compound	space group	case	method	k_L (no isotope scattering) [W/(m K)]
NbSeOF₇	#62	300 K	ML-r2SCAN meta-GGA	0.76